Rough figures, taken from calculations and perturbed at random.

Using approximate HSE06, we find that the pairing energy (neutral defects, positive means attraction) for a Nb–vacancy defect pair (Nb_Zr–v_O) in monoclinic zirconia is 0.36 eV.
The approximate HSE06 prediction for the pairing energy (neutral defects, positive means attraction) of a Ga–Sc defect pair (Ga_Si–Sc_Si) in 4H-silicon carbide is 0.0 eV.
We consider a Cu–S defect pair (Cu_Zn–S_O) in zinc oxide (remark: Cu_Zn–S_O can rearrange into a lower defect), for which the approximate HSE06 pairing energy (neutral defects, positive means attraction) is 0.07 eV.
The approximate HSE06 value of the pairing energy (neutral defects, positive means attraction) for an Al–Y defect pair (Al_Hf–Y_Hf) in ferroelectric orthorhombic hafnium oxide is about 1.35 eV.
Next is a Be–C defect pair (Be_B–C_B) in cubic boron nitride, where approximate HSE06 puts the pairing energy (neutral defects, positive means attraction) at about 6.26 eV.
For a system consisting of a Zn–vacancy defect pair (Zn_Al–v_Al) in aluminum nitride (remark: Zn_Al–v_Al can rearrange into a lower defect; v_Al can rearrange into a lower defect), the approximate HSE06 pairing energy (neutral defects, positive means attraction) is about 1.0 eV.
The pairing energy (neutral defects, positive means attraction) for B on Si's site next to interstitial Ni in diamond cubic Si (Fd-3m), according to approximate HSE06, is about 1.33 eV.
Evaluating the pairing energy (neutral defects, positive means attraction) for a Ga–Sb defect pair (Ga_Ge–Sb_Ge) in rutile germanium dioxide (P4₂/mnm) with approximate HSE06 gives 3.78 eV.
Applied to a Si–Si defect pair (Si_Sc–Si_Sc) in cubic scandium oxide (Ia3̄), approximate HSE06 gives the pairing energy (neutral defects, positive means attraction) as 0.88 eV.
Within approximate HSE06, the pairing energy (neutral defects, positive means attraction) for a defect pair of a vanadium-for-Si substitution and a missing C atom in 4H-silicon carbide (P6₃mc) comes to about 2.52 eV.
According to approximate HSE06, the pairing energy (neutral defects, positive means attraction) for a Cl–N defect pair (Cl_S–N_S) in 2H-molybdenum disulfide equals about 1.64 eV.
For Ca on Ga's site next to a vacancy of Ga in beta-Ga2O3 (C2/m) (remark: Ca_Ga–v_Ga(0) can rearrange into a lower defect; Ca_Ga–v_Ga can rearrange into a lower defect; v_Ga can rearrange into a lower defect), approximate HSE06 gives the pairing energy (neutral defects, positive means attraction) as about 2.34 eV.
If approximate HSE06 is used for a B–O defect pair (B_Si–Oᵢ) in silicon, the resulting pairing energy (neutral defects, positive means attraction) is about 0.13 eV.
Q: What is the approximate HSE06 pairing energy (neutral defects, positive means attraction) for a vacancy–vacancy defect pair (v_Se–v_Zn) in zinc selenide? A: about 3.7 eV.
In approximate HSE06, the pairing energy (neutral defects, positive means attraction) associated with W on Hf's site next to Y on Hf's site in HfZrO4 (Pc, an ordered alloy) is 2.99 eV.
System: Sc on Mg's site next to a vacancy of O in MgO (Fm-3m); functional: approximate HSE06; pairing energy (neutral defects, positive means attraction): about 0.11 eV.
When Ga on Zn's site next to S on O's site in wurtzite ZnO (P63mc) is treated with approximate HSE06, the pairing energy (neutral defects, positive means attraction) is about -0.6 eV.
